Task: estimate the ML-DFT (r2SCAN) result for Ca$_{5}$(VO$_{4}$)$_{3}$Cl apatite (temperature: 300 K).
Answer: lattice thermal conductivity 1.2 W/mK

Q: What does ML-DFT (r2SCAN) give for Al$_{8}$Fe$_{7}$Ag$_{16}$BO$_{32}$ (Pmn2$_{1}$, no. 31) (temperature: 300 K)?
A: The lattice thermal conductivity is 2.1 W/mK.